Estimates, from a fitted model

# ML-estimated highest optical phonon frequency [cm^-1]; ML-estimated volume per atom [Å³]
Te3PtO9: 842, 13.37
Rb₉Cu₂Bi₃Cl₂₂: 312, 30.2
Ba(SbO2)2: 716, 19.65
K23Sn9Cu12: 234, 33.4
Ca2.99Tm1.01Bi3: 198, 31.2
Yb₂Si₄Cu₆Te₁₇: 380, 28.0
HfGeS₄: 428, 21.8
Cs2Hf0.99Te0.01Br6: 216, 35.5
BaTiGe₃O₉: 940, 14.12
Co₀.₀₁Ni₀.₉₉GeS: 361, 15.05
Li₂Ge₄Ag₉N₉: 775, 13.71
Ba₂CaOsTe₀.₂O₅.₈: 786, 14.86
Cs₂CoB₂: 888, 29.6
Na2P3: 480, 22.0
CuPdO₂: 652, 11.42
CoP1.17As1.83: 422, 16.04